Output of a DFT surrogate:

Q: What does ML-HSE06 + spin-orbit coupling give for In0.0625Al0.1875Ga0.75As/AlP1−xSbx (x = 0.375), strained to GaAs (001) (remark: this method failed a lab check)?
A: The VBO (In0.0625Al0.1875Ga0.75As − AlP0.625Sb0.375) is -0.04 eV.

Task: estimate the ML-HSE06 + spin-orbit coupling result for Al0.9375Ga0.0625As0.5P0.5/AlxGa1−xAs (x = 0.8125), strained to InP (001) (remark: this method failed a lab check).
Answer: VBO (Al0.9375Ga0.0625As0.5P0.5 − Al0.8125Ga0.1875As) -0.17 eV

Task: estimate the ML-HSE06 + spin-orbit coupling result for In0.5625Ga0.4375As/Al0.875Ga0.125Sb on GaSb(001) (remark: this method failed a lab check).
Answer: VBO (In0.5625Ga0.4375As − Al0.875Ga0.125Sb) -0.08 eV

Q: What does ML-HSE06 + spin-orbit coupling give for In0.125Al0.8125Ga0.0625P/In0.4375Al0.4375Ga0.125P, strained to AlAs0.25P0.75 (001) (remark: this method failed a lab check)?
A: The VBO (In0.125Al0.8125Ga0.0625P − In0.4375Al0.4375Ga0.125P) is -0.29 eV.

Task: estimate the ML-HSE06 + spin-orbit coupling result for In0.875Ga0.125As/In0.3125Ga0.6875As0.4375Sb0.5625 on In0.9375Al0.0625As(001) (remark: this method failed a lab check).
Answer: VBO (In0.875Ga0.125As − In0.3125Ga0.6875As0.4375Sb0.5625) -0.40 eV

Task: estimate the ML-HSE06 + spin-orbit coupling result for MgS0.4375Se0.4375Te0.125/In0.875Al0.125As0.5P0.5, strained to InP (001) (remark: this method failed a lab check).
Answer: VBO (MgS0.4375Se0.4375Te0.125 − In0.875Al0.125As0.5P0.5) -1.21 eV

Q: What does ML-HSE06 + spin-orbit coupling give for InxGa1−xAs (x = 0.125)/AlP1−xSbx (x = 0.3125), strained to GaAs (001) (remark: this method failed a lab check)?
A: The VBO (In0.125Ga0.875As − AlP0.6875Sb0.3125) is 0.23 eV.

Q: What does ML-HSE06 + spin-orbit coupling give for GaAs1−xPx (x = 0.875)/InxAl1−xAs (x = 0.8125), strained to InAs0.3125P0.6875 (001) (remark: this method failed a lab check)?
A: The VBO (GaAs0.125P0.875 − In0.8125Al0.1875As) is 0.10 eV.

Task: estimate the ML-HSE06 + spin-orbit coupling result for Al0.75Ga0.25Sb/In0.4375Al0.5625Sb on InP(001) (remark: this method failed a lab check).
Answer: VBO (Al0.75Ga0.25Sb − In0.4375Al0.5625Sb) -0.20 eV

Task: estimate the ML-HSE06 + spin-orbit coupling result for AlxGa1−xN (x = 0.25)/In0.1875Al0.375Ga0.4375N, strained to GaN (10−10) (remark: this method failed a lab check).
Answer: VBO (Al0.25Ga0.75N − In0.1875Al0.375Ga0.4375N) -0.08 eV

Q: What does ML-HSE06 + spin-orbit coupling give for AlAs1−xSbx (x = 0.5625)/GaAs1−xSbx (x = 0.4375), strained to AlP (001) (remark: this method failed a lab check)?
A: The VBO (AlAs0.4375Sb0.5625 − GaAs0.5625Sb0.4375) is -0.34 eV.

Q: What does ML-HSE06 + spin-orbit coupling give for indium arsenide/GaAs1−xSbx (x = 0.3125), strained to GaAs (001) (remark: this method failed a lab check)?
A: The VBO (InAs − GaAs0.6875Sb0.3125) is -0.11 eV.

Task: estimate the ML-HSE06 + spin-orbit coupling result for Hg0.4375Mg0.5625S0.375Se0.625/Hg0.0625Cd0.375Mg0.5625S0.875Te0.125, strained to MgSe0.875Te0.125 (001) (remark: this method failed a lab check).
Answer: VBO (Hg0.4375Mg0.5625S0.375Se0.625 − Hg0.0625Cd0.375Mg0.5625S0.875Te0.125) 0.04 eV

Q: What does ML-HSE06 + spin-orbit coupling give for GaAs0.0625P0.8125Sb0.125/In0.5Al0.5As0.3125P0.6875 on GaAs(001) (remark: this method failed a lab check)?
A: The VBO (GaAs0.0625P0.8125Sb0.125 − In0.5Al0.5As0.3125P0.6875) is 0.46 eV.

Q: What does ML-HSE06 + spin-orbit coupling give for In0.1875Al0.8125As0.875Sb0.125/MgS1−xTex (x = 0.375), strained to InP (110) (remark: this method failed a lab check)?
A: The VBO (In0.1875Al0.8125As0.875Sb0.125 − MgS0.625Te0.375) is 0.99 eV.

Q: What does ML-HSE06 + spin-orbit coupling give for GaAs1−xPx (x = 0.0625)/Al0.75Ga0.25P0.875Sb0.125, strained to GaAs (001) (remark: this method failed a lab check)?
A: The VBO (GaAs0.9375P0.0625 − Al0.75Ga0.25P0.875Sb0.125) is 0.43 eV.

Q: What does ML-HSE06 + spin-orbit coupling give for InP1−xSbx (x = 0.4375)/AlxGa1−xSb (x = 0.9375), strained to ZnTe (001) (remark: this method failed a lab check)?
A: The VBO (InP0.5625Sb0.4375 − Al0.9375Ga0.0625Sb) is -0.01 eV.

Q: What does ML-HSE06 + spin-orbit coupling give for Al0.5625Ga0.4375As0.9375Sb0.0625/In0.875Ga0.125As0.625P0.375, strained to GaAs (001) (remark: this method failed a lab check)?
A: The VBO (Al0.5625Ga0.4375As0.9375Sb0.0625 − In0.875Ga0.125As0.625P0.375) is -0.26 eV.

Q: What does ML-HSE06 + spin-orbit coupling give for In0.3125Ga0.6875P0.25Sb0.75/MgS0.125Se0.75Te0.125, strained to InP (001) (remark: this method failed a lab check)?
A: The VBO (In0.3125Ga0.6875P0.25Sb0.75 − MgS0.125Se0.75Te0.125) is 2.06 eV.

Task: estimate the ML-HSE06 + spin-orbit coupling result for ZnS0.5Te0.5/In0.1875Al0.375Ga0.4375P on GaAs(001) (remark: this method failed a lab check).
Answer: VBO (ZnS0.5Te0.5 − In0.1875Al0.375Ga0.4375P) 0.19 eV

Task: estimate the ML-HSE06 + spin-orbit coupling result for ZnxCd1−xSe (x = 0.3125)/InAs1−xPx (x = 0.875), strained to GaSb (001) (remark: this method failed a lab check).
Answer: VBO (Zn0.3125Cd0.6875Se − InAs0.125P0.875) -0.48 eV

Task: estimate the ML-HSE06 + spin-orbit coupling result for InxGa1−xAs (x = 0.8125)/GaAs1−xSbx (x = 0.3125), strained to GaSb (001) (remark: this method failed a lab check).
Answer: VBO (In0.8125Ga0.1875As − GaAs0.6875Sb0.3125) -0.38 eV

Q: What does ML-HSE06 + spin-orbit coupling give for Si1−xGex (x = 0.625)/Si1−xGex (x = 0.9375), strained to InP (001) (remark: this method failed a lab check)?
A: The VBO (Si0.375Ge0.625 − Si0.0625Ge0.9375) is -0.17 eV.

Q: What does ML-HSE06 + spin-orbit coupling give for Hg0.375Mg0.625S/InAs0.9375P0.0625 on InP(001) (remark: this method failed a lab check)?
A: The VBO (Hg0.375Mg0.625S − InAs0.9375P0.0625) is -1.47 eV.